{"compound": "LiYCr₂O₈ (lithium yttrium chromium oxide)", "space_group": "R3̄", "method": "ML-DFT (r2SCAN)", "heat of formation [eV per atom]": -2.4}
{"compound": "NaCu₃F₈ (sodium copper fluoride)", "space_group": "P1̄", "method": "ML-DFT (r2SCAN)", "heat of formation [eV per atom]": -2.0}
{"compound": "Cu₁₆Hg₇CdGe₈S₃₂", "space_group": "Cm", "method": "ML-DFT (r2SCAN)", "heat of formation [eV per atom]": -0.4}
{"compound": "YAl₃(BO₃)₄", "space_group": "R32", "method": "ML-DFT (r2SCAN)", "heat of formation [eV per atom]": -3.1}